These calculated values have been blurred a little, so none is exact.

The predicted activation energy for diffusion for Ta-vacancy-assisted migration of Ta-site Mg in tantalum (Ta) (Im-3m, bcc), using approximate DFT-r2SCAN, is 3.4 eV.
Our approximate DFT-r2SCAN estimate of the activation energy for diffusion for Ru-vacancy-assisted migration of Ru-site Al in ruthenium (Ru) (P63/mmc, hcp) is about 5.06 eV.
For Au-vacancy-assisted migration of Au-site Ge in gold (Au) (Fm-3m, fcc), approximate DFT-r2SCAN gives the activation energy for diffusion as about 1.2 eV.
Evaluating the activation energy for diffusion for Mn migration by the vacancy mechanism in Ni (Fm-3m, fcc, on Ni's site, paired with a vacancy of Ni) with approximate DFT-r2SCAN gives about 2.73 eV.
Approximate DFT-r2SCAN activation energy for diffusion for Ag-vacancy-assisted migration of Ag-site Mo in silver (Ag) (Fm-3m, fcc): 1.55 eV.
[approximate DFT-r2SCAN] The activation energy for diffusion for Ru migration by the vacancy mechanism in W (Im-3m, bcc, on W's site, paired with a vacancy of W) is 4.7 eV.
Next is Cr migration by the vacancy mechanism in Mo (Im-3m, bcc, on Mo's site, paired with a vacancy of Mo), where approximate DFT-r2SCAN puts the activation energy for diffusion at about 4.72 eV.
If approximate DFT-r2SCAN is used for Pt-vacancy-assisted migration of Pt-site Re in platinum (Pt) (Fm-3m, fcc), the resulting activation energy for diffusion is 3.4 eV.
The approximate DFT-r2SCAN result for the activation energy for diffusion of Mo-vacancy-assisted migration of Mo-site Ni in molybdenum (Mo) (Im-3m, bcc) is about 4.20 eV.
Approximate DFT-r2SCAN | Nb-vacancy-assisted migration of Nb-site Ta in niobium (Nb) (Im-3m, bcc) | activation energy for diffusion | 3.79 eV
Here the activation energy for diffusion for Ga migration by the vacancy mechanism in Ag (Fm-3m, fcc, on Ag's site, paired with a vacancy of Ag) is given by approximate DFT-r2SCAN as 1.50 eV.
Approximate DFT-r2SCAN predicts the activation energy for diffusion for Cr migration by the vacancy mechanism in W (Im-3m, bcc, on W's site, paired with a vacancy of W) (remark: The final single points moved r2SCAN's barrier by +0.25 eV, so it depends on the k-points, or on which electronic state a run finds) to be about 5.63 eV.
Modelling W-vacancy-assisted migration of W-site Si in tungsten (W) (Im-3m, bcc) with approximate DFT-r2SCAN, one finds that the activation energy for diffusion is 5.62 eV.
With approximate DFT-r2SCAN, the activation energy for diffusion for Ti migration by the vacancy mechanism in Ni (Fm-3m, fcc, on Ni's site, paired with a vacancy of Ni) is about 2.97 eV.
The table lists the approximate DFT-r2SCAN activation energy for diffusion for Ru-vacancy-assisted migration of Ru-site Al in ruthenium (Ru) (P63/mmc, hcp) as 4.3 eV.
